# Machine-learning estimates for materials that may not exist (not first-principles results)

Compound & Functional & Remark & Ideal work of separation (W_sep) [J/m2] \\
\hline
KNdTe2(10-14) [R-3m] covered by IrGe(001) [Pnma] & ML-r²SCAN+rVV10 & this method failed a lab check & 0.91 \\
LiCl(100) [Fm-3m] covered by SiO2(01-11) [P3221] & ML-r²SCAN+rVV10 & this method failed a lab check & 0.93 \\
Ba2TiO4(001) [P21/c] covered by YPO4(100) [I41/amd] & ML-r²SCAN+rVV10 & this method failed a lab check & 1.06 \\
Fm-3m CdF2(110) on P42/mnm SnO2(100) & ML-r²SCAN+rVV10 & this method failed a lab check & 1.12 \\